## amorphous Fe88Cu7B5
ML-r²SCAN results
remark: a learned potential made the glass
ΔEf: 0.13 eV/atom

## Al₁₅PdTe₁₅ (aluminum palladium telluride) in Pc, No. 7, (010) surface
an ML model of the study of adsorption in HSE06+D4 (starting from r2SCAN's structures) results
O adsorption energy (HSE06+D4): -1.08 eV

## V₃SbP₆O₂₄ in R3, No. 146
ML-r²SCAN results
static dielectric constant κ: 11.2

## ordered Ba₀.₂₅Ca₀.₇₅ in Pmmm, No. 47
ML-r²SCAN results
estimated VBM–CBM gap: 0.00 eV

## Na2Be7Sn2As8 in P-4m2
ML-HSE06 results
estimated VBM–CBM gap: 0.76 eV

## P₃Ir on top of a-Al₂O₃
ML-r²SCAN results
remark: a learned potential made the glass
W_sep (unrelaxed): 1.25 J/m^2

## Sc3CuSiSe7 in P63
ML-r²SCAN results
electronic dielectric constant: 8.8

## Re deposited on CdS(10-10)
ML-r²SCAN results
areal energy density of the interface: 1.29 J/m^2